Estimated by a model fitted to DFT

The Zr_B-H_i complex in h-BN in P63/mmc was studied in ML-estimated HSE06, where its association energy for Zr_B(+1) + H_i(-1) → Zr_B–H_i(0) equals 2.9 eV. Within ML-estimated HSE06, a nearest-neighbor pair of interstitial chlorine and substitutional germanium on the molybdenum sublattice in 2H-MoS2 in P63/mmc (remark: shallow levels aren't counted) is found to have a transition level above valence band (0/-1) of 0.26 eV. The Cu_i-O_i pair in corundum (Al2O3) was studied in ML-estimated HSE06 (remark: shallow levels aren't counted), where its energy of the +3/+2 transition above the valence band top equals 0.79 eV. Within ML-estimated HSE06, Y_Hf + V_Hf complex [-5] in HfO2 in Pca21 (polar orthorhombic) is found to have a migration barrier of 2.9 eV.